Values estimated by a neural network for materials that may not exist (not calculations).

When an antimony-on-selenium substitution (Sb_Se) in SrCa2Se3 in P-3m1 (in the growth that favours it most) is calculated with ML-r2SCAN+rVV10 with HSE06 band edges (remark: further charges may be stable), the formation energy with Fermi level in mid gap is 0.97 eV.

When BiB3O6 (BIBO) in R3 (temperature: 300) is calculated with ML-DFT (r2SCAN), the mean lattice thermal conductivity with one isotope of each element at 300 K by the Boltzmann equation in r2SCAN is 6.5 W/(m K).

We ran ML-DFT (r2SCAN) on Nb16InPbSi6C8 in P-6m2 and found that its energy of formation is -0.56 eV per atom.

We ran ML-r2SCAN+rVV10 on the Au3Ge(102) surface in P-4m2 and found that its surface energy is 0.83 J/m².

When amorphous Zr55Si33Al12 oxide is calculated with ML-r2SCAN+rVV10 (remark: a learned potential made the glass), the formation energy is -3.35 eV/atom.

We ran ML-hybrid DFT (HSE06) on Zr10Ga6N in P-31m and found that its predicted band gap is 0.00 eV.

We ran ML-DFT (r2SCAN) on 6H-SiC(000-1) contacted by Ta3Ru and found that its interface energy is 1.78 J/m².

When the GaN/amorphous GaSbO4 interface is calculated with ML-r2SCAN with hybrid band edges (remark: a learned potential made the glass; this method failed a lab check), the electron barrier is -0.23 eV.

When GeB3Sb3AsIr8 in Amm2 is calculated with ML-DFT (r2SCAN), the bulk modulus is 204 GPa.

We ran ML-DFT (r2SCAN) on AlP(001) contacted by V3Ge and found that its interface energy is 0.82 J/m².

When a carbon-on-phosphorus substitution (C_P) in Al2PSb in I-42d is calculated with ML-r2SCAN+rVV10 with HSE06 band edges (remark: further charges may be stable), the transition level above valence band (0/-1) is 0.04 eV.

When the (001) surface of W2MoZn in P4/nmm is calculated with ML-RPBE, the adsorption energy of H by RPBE is 0.02 eV.

We ran ML-DFT (r2SCAN) on the HfTi3N4(201) surface in Cmmm and found that its adsorption energy of Cl by r2SCAN is -2.36 eV.

When As15Se23Te62 glass is calculated with an ML model of a learned potential, the density is 5.33 g/cm³.

When BaY4Zn5 in P4/mmm is calculated with ML-r2SCAN, quasi-harmonic to first order, the mean linear thermal expansion at 300 K by r2SCAN is 14.9 10⁻⁶/K.

When KO2 in Pnnm is calculated with ML-DFT (r2SCAN), the mean electron mass is 8.1 electron masses.

When La0.5Si0.27Al0.23O1.635 glass is calculated with ML-r2SCAN+rVV10 (remark: a learned potential made the glass), the density is 4.80 g/cm³.

We ran ML-DFT (r2SCAN) on the Cu2SiGeS4(20-1) surface in P-1 (from the bulk band edges) and found that its ionization potential is 5.27 eV.

When trigonal La2O3(0001) on top of orthorhombic BaI2(001) is calculated with ML-r2SCAN+rVV10 with HSE06 band edges, the valence offset (film less substrate) is -0.64 eV.

When Mg2ZnO3 in Fddd is calculated with ML-DFT (r2SCAN), the mean electron mass is 0.33 electron masses.

We ran ML-DFT (r2SCAN) on Ba2Zr2Nb2C in I-4m2 (remark: without LO-TO splitting) and found that its top optical phonon is 521 cm⁻¹.

When SrMgGa in C2/m is calculated with ML-DFT (r2SCAN), the plasma frequency is 3.55 eV.

When Ge(001) contacted by Ca5Au2 is calculated with ML-r2SCAN with HSE06 band edges (remark: this method failed a lab check), the electron barrier is 0.26 eV.

We ran ML-r2SCAN+rVV10 on a neutral vacancy on the niobium sublattice (V_Nb) in NaNbAs2 in I-42d (Nb-rich) and found that its defect formation energy is 2.93 eV.

When amorphous Ca47Al43Si10 oxide is calculated with ML-r2SCAN with HSE06's shift (remark: a learned potential made the glass; this method failed a lab check), the predicted Tauc gap is 5.45 eV.

When SrCaMg2Br8 in P1 is calculated with ML-r2SCAN+rVV10, the predicted band gap is 4.89 eV.

When As32P4Se29Te35 glass is calculated with ML-r2SCAN+rVV10 (remark: a learned potential made the glass), the density is 4.93 g/cm³.

When a magnesium-on-gallium substitution (Mg_Ga) in SrGa2O4 (strontium gallate) in P2_1/c is calculated with ML-hybrid DFT (HSE06) (remark: further charges may be stable), the transition level above valence band (0/-1) is 1.14 eV.

We ran ML-r2SCAN+rVV10 on rhombohedral PtTe(0001) on tetragonal InGaP2(001) [zincblende (100)] (remark: this method failed a lab check) and found that its work of separation is 0.54 J/m².

We ran ML-r2SCAN+rVV10 on KPuCl6 in P-31m and found that its mean electron mass is 17.9 electron masses.

We ran ML-DFT (r2SCAN) on largely disordered LaMg in contact with amorphous HfSiO4, with 7 interfacial O atoms per nm² (remark: a learned potential made the glass) and found that its unrelaxed work of separation is 2.55 J/m².

When Cmcm TiSi2(010) on R-3m NaInSe2(01-12) is calculated with ML-r2SCAN+rVV10 with HSE06 band edges (remark: this method failed a lab check), the electron barrier is 0.12 eV.